Within ML-r²SCAN, the (0001) facet of Zn2AuPd6 (P6/mmm, No. 191) is found to have a work function Φ of 5.0 eV. Within ML-r²SCAN, the (001) facet of IrNi2V (P4/mmm, No. 123) is found to have a work function Φ of 4.6 eV.